Estimates from a network trained on simulations for real and hypothetical materials (not calculations):

The (011) surface of W6GeSi (Pmma) was studied in ML-DFT-r2SCAN, where its adsorption energy of N by r2SCAN equals -1.7 eV.
The (010) surface plane of RhPd5 (Cmmm) was studied in ML-RPBE, where its adsorption energy of H by RPBE equals -0.4 eV.